formula  space group  functional  remark  result
BaGaCu15Ge7  R3  ML-r2SCAN  -  bulk modulus K 111 GPa
AuSn/gallium phosphide (001) metal-semiconductor junction  -  ML-r2SCAN with HSE06 band edges  this method failed a lab check  Schottky barrier height for electrons 1.34 eV